These calculated values have been blurred a little, so none is exact.

Approximate r²SCAN minimum energy found with respect to the nearest pair for charge -1 and defect–defect distance 4.36 Å for a B-for-Si substitution complexed with a C-on-Si antisite defect in 3C-CSi (F-43m, #216): -0.14 eV.
The predicted segregation energy with respect to a bulk site for As for Ge in the film (site 4, with 4 Ti, 1 Ge and 2 Si as neighbours) at a contact of amorphous Ti0.62(Si,Ge)0.38 on Si0.5Ge0.5, sample 1, using approximate r²SCAN (VASP, unrelaxed), is -1.04 eV.
[approximate HSE06+SOC] The CBO (second layer relative to the first layer) for the Ge/AlP1−xSbx (x = 0.125) interface (substrate: GaAs(110)) (remark: this method failed a lab check: barrier for electrons) is about -0.1 eV.
[approximate HSE06] The E(solute at interface) − E(solute in bulk In0.5Ga0.5As) for Fe_Al, Fe_Ga or Fe_In at the In0.5Al0.5As/In0.5Ga0.5As(001) interface (1.44×10¹⁴ cm⁻²) is about 0.0 eV.
The entry for interstitial Na at the Si0.5Ge0.5/Si(001) interface (1.69×10¹⁴ cm⁻²) (remark: the alloy is an ordered stand-in) records the approximate HSE06 E(solute at interface) − E(solute in bulk Si0.5Ge0.5) as 0.0 eV.
The approximate HSE06+SOC number for the VBO (first layer relative to the second layer) of the In0.3125Al0.6875As0.375Sb0.625/AlAs1−xSbx (x = 0.875) interface (substrate: GaSb(001)) is about -0.02 eV.
System: a N-for-O substitution in hexagonal La2O3 (P-3m1, #164) (remark: the host may rearrange around N_O(+2)); functional: approximate HSE06; trap level Et − Ev (+2/0): 1.49 eV.
If you need the VBO (bottom layer relative to the top layer) for the SnS/BiClTe vdW heterojunction (remark: this method failed a lab check: barrier for holes), approximate r²SCAN+rVV10 with HSE06 band edges gives -0.77 eV.
Note on a Sn-for-Si substitution complexed with a Si vacancy in quartz (O2Si) (P3221, #154) (remark: Sn_Si–v_Si(-1) can rearrange into a lower defect; Sn_Si–v_Si can rearrange into a lower defect): binding energy (EF = Ev + Eg/2, positive if bound) with approximate HSE06 is about 2.2 eV.
